Surrogate-model predictions

## F-43m CdSe(110) on top of P42/nmc HfO2(100)
ML-estimated r2SCAN+rVV10 results
work of separation: 0.73 J/m²